Values estimated by a neural network (not calculations).

| formula | space group | method | ΔH_f [eV atom⁻¹] |
|---|---|---|---|
| CeScS3 | Pnma | ML-r²SCANh | -2.4 |
| Mg3Sn4 | R-3m | ML-DFT-r2SCAN | 0.0 |
| SrGe2P2 | P42mc | ML-DFT-r2SCAN | -0.6 |
| AuGaSc4C2 | P-6m2 | ML-DFT-r2SCAN | -0.7 |
| GeC2S6 | C2/c | ML-r²SCANh | 0.0 |
| Ac2S5 | P-1 | ML-r²SCAN+rVV10 | -1.8 |
| Al3Sn4Sb3Mo2O24 | Pmn2_1 | ML-r²SCAN+U | -2.2 |
| Pt2ScInTe5 | R-3m | ML-DFT-r2SCAN | -0.7 |
| NiFeHf4Te3P10 | P6_3/mmc | ML-DFT-r2SCAN | -0.7 |
| Ni2Co5Nb4TaZr | C2/m | ML-DFT-r2SCAN | -0.1 |
| Ca2SiB2O7 | P-42_1m | ML-DFT-r2SCAN | -3.1 |
| Tc2ZrPa | Fm-3m | ML-DFT-r2SCAN | -0.3 |